Predictions of a model fitted to DFT for materials that may not exist (not calculations):

Sc6Cr8Sn3C9 (Cm) by ML-r2SCAN -> rms band velocity at the Fermi level 2.04 ×10⁵ m/s
La4YSe5 (I4/m) by ML-r2SCAN+rVV10 -> rms band velocity at the Fermi level 6.41 ×10⁵ m/s